ML estimates for real and hypothetical materials (not calculations).

When the In0.0625Ga0.9375As0.1875P0.8125/AlP heterojunction on AlAs0.5P0.5(001) is calculated with ML-HSE06+SOC (remark: this method failed a lab check), the barrier height for electrons going from In0.0625Ga0.9375As0.1875P0.8125 to AlP is -0.6 eV.